Neural-network predictions (not simulated directly):

At the ML-r2SCAN level, Rh2Cd2B in Cmcm, No. 63 shows a shear modulus G of 55 GPa.
According to ML-r²SCAN+rVV10, AgNbSiS4 in Amm2, No. 38 has a shear modulus G of 20.0 GPa.